Neural-network predictions for possibly hypothetical materials:

We ran ML-r2SCAN+rVV10 on arsenic pentafluoride (AsF5) in #194 and found that its bulk modulus is 14 GPa.
When Sb on Te's site in KNaTe in Pnma (in the growth that favours it most) is calculated with ML-r2SCAN+rVV10 with HSE06 band edges (remark: further charges may be stable), the formation energy with Fermi level in mid gap is 0.6 eV.
We ran ML-r2SCAN on Er1 Ir3 Sc2 in #191 (remark: 4f levels left out) and found that its predicted band gap is 0.0 eV.
We ran ML-HSE06 on O2 S1 Sr3 in #164 and found that its electronic permittivity is 3.7.
We ran ML-r2SCAN+rVV10 with HSE06 band edges on Os(0001) on LaPO4(001) (monazite structure) and found that its electron barrier is 3.5 eV.
When La3 Nb1 S7 in #63 is calculated with ML-r2SCAN, the shear modulus is 34 GPa.
We ran ML-HSE06 on a substitutional iridium impurity at the aluminum site in Al17 N3 O21 in #1 (remark: further charges may be stable) and found that its transition level above valence band (0/-1) is 3.7 eV.
We ran ML-r2SCAN on Ca10 O24 P6 S1 in #147 (at 300 kelvin) and found that its isotopically pure lattice thermal conductivity is 1.3 W/(m K).